These notes report only estimates from a machine-learned model of what the named methods would give, not calculations or measurements. Some random noise has been added.

The entry for the Cu(111)/orthorhombic perovskite-type LaScO3(100) boundary decorated with H at 5.8 atoms per nm² (remark: not checked against measurements) records the surrogate r2SCAN impurity-modified work of separation as 0.8 J/m².
Turning to Cu(111) in contact with β-gallia-type Ga2O3(010) across an interface containing B impurities at 5.8e14 cm⁻² (remark: not checked against measurements), the surrogate r2SCAN relaxed adhesion energy (work per area to split the interface, minimized over which surface keeps the impurity) amounts to about 1.2 J/m².
Applied to an overlayer of Sr(001) on BaO-ended BaZrO3(001) (cubic perovskite structure) with 2.8 H atoms per square nanometre at the buried interface (remark: this method failed a lab check: a work of adhesion's change between two substrates), surrogate r2SCAN+rVV10 gives the interfacial work of separation (both surfaces relaxed, impurity retained by the one that binds it more strongly) as about 1.03 J/m².
At the surrogate r2SCAN+rVV10 level, the work of separation after relaxation for Fe(110) on Sn-ended 211 MAX-type Zr2SnC(0001) with 1.4e15 N atoms per square centimetre trapped beneath the film (remark: this method has passed no lab check, and failed one on pairs that react) is 0.4 J/m².
The surrogate r2SCAN+rVV10 number for the relaxed film-substrate work of separation of the Zn(0001)/molybdenum disilicide-type MoSi2(110) interface after the addition of 2.8e14 atoms/cm² of H (remark: this method has passed no lab check, and failed one on pairs that react) is 1.69 J/m2.
Surrogate r2SCAN interfacial work of separation (both surfaces relaxed, impurity retained by the one that binds it more strongly) for Au(111) on LiTaO3(10-10) (lithium niobate structure) with a sheet density of 9.9e14 P atoms per cm² between them (remark: not checked against measurements): 0.5 J/m2.
In the surrogate r2SCAN+rVV10 description of Hf-ended HfB2(0001) (aluminium diboride structure) coated with K(110), with 10.9 H atoms per square nanometre at the boundary (remark: this method has passed no lab check, and failed one on pairs that react), the work of separation (relaxed separated slabs minus the joined interface, per unit area, with the impurity on its preferred side) is about 0.6 J/m².
If surrogate r2SCAN is used for a film of CuPd(110) on Hf-ended SrHfO3(101) (orthorhombic perovskite structure) with F at 6.0 atoms per nm² at the interface (remark: not checked against measurements), the resulting relaxed interfacial work of separation is 1.0 J/m2.
